Machine-learning estimates, not calculations

ML-estimated r²SCAN+rVV10 run on hexagonal GaN(0001)B with a calcium ferrite-type SrIn2O4(100) overlayer finished: work of separation = 2.86 J/m2
ML-estimated r²SCAN+rVV10 run on monoclinic Cu2SnS3(010) with a cubic LaMg(110) overlayer (remark: this method failed a lab check: work of separation) finished: work of separation = 2.41 J/m2